ML-r2SCAN meta-GGA gives Ni2IrO4 (P4122) a second-order elastic constant C33 of 254 GPa. ML-r2SCAN meta-GGA gives WMn4Sb4 (I4/m) a second-order elastic constant C33 of 120 GPa. ML-r2SCAN+rVV10 and r2SCAN predicts that Ba2GeSe4 (Ama2) has a second-order elastic constant C33 of 55 GPa. ML-r2SCAN meta-GGA predicts that BaMgAg2In (I-4m2) has a second-order elastic constant C33 of 57 GPa. ML-r2SCAN+rVV10 predicts that Ba2Na2AsP (P-6m2) has a second-order elastic constant C33 of 61 GPa. ML-r2SCAN meta-GGA predicts that YMgNi2In4 (Amm2) has a second-order elastic constant C33 of 133 GPa. ML-r2SCAN meta-GGA predicts that Sr4MgZn2GaAg10Sn8 (P4/nmm) has a second-order elastic constant C33 of 88 GPa. ML-r2SCAN meta-GGA predicts that CuPtSe4 (P2/m) has a second-order elastic constant C33 of 64 GPa. ML-r2SCAN meta-GGA gives Mg5In2Sn5 (I4mm) a second-order elastic constant C33 of 58 GPa. ML-r2SCAN meta-GGA predicts that MnSbF (P-1) has a second-order elastic constant C33 of 68 GPa. ML-r2SCAN meta-GGA gives Li4Sr3As4 (Immm) a second-order elastic constant C33 of 92 GPa. ML-r2SCAN meta-GGA predicts that Pt8In (I4/mmm) has a second-order elastic constant C33 of 309 GPa.